Approximate values from a learned model for possibly hypothetical materials (not calculations)

* NaCr5S8 (space group Cm): ML-HSE06 estimated Eg 1.96 eV
* Ag3Fe3Y2O3F12 (space group P-1, No. 2): ML-HSE06 estimated Eg 2.89 eV
* HfGe2N4 (space group P63/mmc, No. 194): ML-GW (G₀W₀@r2SCAN) estimated Eg 2.75 eV
* LuAg3Se3 (space group R-3): ML-HSE06 estimated Eg 1.47 eV
* Sr3TaTi4CoHg3O18 (space group Pm, No. 6): ML-HSE06 estimated Eg 2.87 eV
* Rb2HfO3 (space group Cmcm): ML-GW (G₀W₀@r2SCAN) estimated Eg 6.15 eV
* Ba2OBrF (space group Cmme, No. 67): ML-HSE06 estimated Eg 4.28 eV
* Cs2MnF5 (space group P4/mmm, No. 123): ML-HSE06 estimated Eg 4.14 eV
* Na3Hg6HI18 (space group C2, No. 5): ML-DD-RSH-CAM with spin-orbit coupling estimated Eg 2.89 eV
* Mg4Zr2Sb2O13 (space group P-1, No. 2): ML-HSE06 estimated Eg 5.05 eV
* In2HfSe3 (space group P21/m, No. 11): ML-G0W0 with spin-orbit coupling estimated Eg 0.60 eV
* ScAl2N3 (space group P21/m, No. 11): ML-DD-r2SCANH with spin-orbit coupling estimated Eg 3.85 eV
* Mn2BeZn3Cu3P6 (space group Pmmn, No. 59): ML-HSE06 estimated Eg 0.14 eV
* Ca2MgSnPb4Br16 (space group P2/m): ML-HSE06 estimated Eg 3.42 eV
* MnHf2Se6 (space group C2/m, No. 12): ML-HSE06 estimated Eg 0.05 eV
* Sr2AlCrS5 (space group Cmc21, No. 36): ML-HSE06 estimated Eg 2.43 eV
* In2Cu3Te6Mo3 (space group I4/mmm, No. 139): ML-HSE06 estimated Eg 0.00 eV
* TiSr2CoN2 (space group P42/mnm, No. 136): ML-HSE06 estimated Eg 0.14 eV
* SnBePBr (space group I212121, No. 24): ML-DD-r2SCANH with spin-orbit coupling estimated Eg 1.53 eV
* K2CaCdAs2 (space group R-3): ML-HSE06 estimated Eg 1.21 eV
* BiCd2TaO6 (space group P21): ML-HSE06 estimated Eg 3.71 eV
* Ba2AlMoO6 (space group C2/m, No. 12): ML-HSE06 estimated Eg 1.43 eV
* Cs5Y2Sc3Ge5S20 (space group P-1, No. 2): ML-HSE06 estimated Eg 3.21 eV
* K6Nb2Sb2F29 (space group P63mc): ML-HSE06 estimated Eg 2.25 eV